A fitted model's guesses (not first-principles results).

formula; space group; system; theory; remark; result
monolayer MoSSe (S side down) on IrTe2; -; -; ML-r2SCAN+rVV10 with HSE06 band edges; this method failed a lab check; n-type SBH 0.57 eV
La₂Rh₃Ga; #166; -; ML-r²SCAN; -; enthalpy of formation -0.84 eV/atom
ScCo2GeN; Cmcm; (100) surface; ML-r²SCAN; -; workfunction 4.18 eV
Ca₂Ni₃PdSn₄; #115; -; ML-r²SCAN; -; enthalpy of formation -0.47 eV/atom
Ba3Au2Bi2; C2/m; (001) surface; ML-PBEsol; -; E_surf 0.45 J m-2
a-Al₀.₄₈Si₀.₂₂Y₀.₁₉Ti₀.₁₁O₁.₆₆₅; -; -; an ML model of a learned potential; -; density ρ 3.33 g/cm³
Zr₂CdZn₂; #139; neutral V_Zr center, under zirconium-rich conditions; ML-r²SCAN; -; formation energy E_f 2.15 eV
barium zinc tungstate; #225; -; ML-r²SCAN; -; average electron effective mass 1.73 m_e